Machine-learning estimates, not calculations

ZrSiO4 (I4_1/amd), (Fe_Si + V_O) complex by ML-predicted DFT-HSE06 (remark: shallow levels aren't counted) -> transition level below conduction band (+1/0) 3.3 eV